Values estimated by a neural network for materials that may not exist (not calculations):

[ML-r²SCAN] AlIn3Ga2W3O18 (space group P-1), at 300 K: lattice thermal diffusivity = 2.1 mm²/s
[ML-r2SCAN+rVV10] Ca3Bi2 (space group P-3m1), at 300 K: lattice thermal diffusivity = 1.5 mm²/s